Rough figures, taken from calculations and perturbed at random

- molybdenite (MoS2) (space group P63/mmc), N replacing a S atom next to a V_Mo vacancy: approximate HSE06 (remark: N_S–v_Mo(-1) can rearrange into a lower defect; N_S–v_Mo can rearrange into a lower defect) binding energy of the pair in charge state -1 0.05 eV
- wurtzite GaN (space group P63mc), nearest-neighbour pair of Mg substituting for Ga and one Cd atom in place of a host Ga atom: approximate HSE06 binding energy for Cd_Ga(0) + Mg_Ga(0) → Cd_Ga–Mg_Ga(0) 0.59 eV